Surrogate-model predictions

When interstitial Br atoms [+1] in CdTe (F-43m) (zinc-blende) is calculated with surrogate r2SCAN, the diffusion barrier is 0.62 eV. When In on interstitial sites [+3] in ZrO2 (tetragonal) is calculated with ML-predicted r2SCAN, the migration enthalpy is 2.18 eV. We ran ML-estimated HSE06 on Ca on the C site paired with a C vacancy, q = -2 in SiC (4H) and found that its hopping barrier for long-range diffusion is 4.25 eV. When the Ru interstitial with charge 0 in HfO2 (P21/c) (monoclinic) is calculated with ML-HSE06, the migration barrier is 2.66 eV. When the interstitial In atom [+1] in wurtzite BeO is calculated with ML-estimated r2SCAN, the long-range migration barrier is 1.24 eV. When Y(i) with charge +3 in silicon is calculated with ML-r2SCAN, the diffusion barrier is 1.51 eV.